Surrogate-model predictions

β-Ga2O3 [C2/m], nearest-neighbour configuration of Se on the O sublattice and a single In atom replacing Ga / ML-HSE06 (remark: shallow levels aren't counted) / ε(+2/0) referenced to the valence band edge: 1.43 eV
rhombohedral LaAlO3, nearest-neighbor pair of a Cl interstitial and the Al vacancy / surrogate HSE06 (remark: shallow levels aren't counted) / thermodynamic +1/0 level above the valence band: 0.87 eV